Ga2Ag2Pr (I4/mmm) / ML-DFT (r2SCAN) / bulk modulus K 85 GPa
TmCuTa2O8 (P2/c) / ML-DFT (r2SCAN) / bulk modulus K 164 GPa